Rough figures, taken from calculations and perturbed at random

Formula & Space group & Case & Method & Remark & Result \\
\hline
polar orthorhombic HfO2 & - & substitutional F on the O sublattice next to N on the O site & approximate HSE06 & - & transition level above valence band (+1/0) 1.84 eV \\
alpha-Al2O3 & R-3c & Ca_Al-Zn_Al complex & approximate HSE06 & - & transition level above valence band (0/-1) 1.63 eV \\
wurtzite GaN & - & F_i interstitial beside cadmium at a gallium site & approximate HSE06 & Cd_Ga–F_i can rearrange into a lower defect & 0/-1 level, VBM-referenced 0.6 eV \\
baddeleyite (ZrO2) & - & Cl_O-Nb_Zr complex & approximate HSE06 & - & thermodynamic +1/0 level above the valence band 4.23 eV \\
Hf0.5Zr0.5O2 in hafnia's polar orthorhombic form, with Hf and Zr in alternate (001) planes & - & Ti occupying one Hf site and substitutional Al on the Zr site on neighbouring sites & approximate HSE06 & the host may rearrange around Al_Zr–Ti_Hf(+1); the host may rearrange around Al_Zr–Ti_Hf(+2) & +2/+1 level relative to the VBM 0.08 eV \\
4H-SiC & P63mc & P_Si-V_C pair & approximate HSE06 & - & transition level above valence band (+1/0) 2.07 eV \\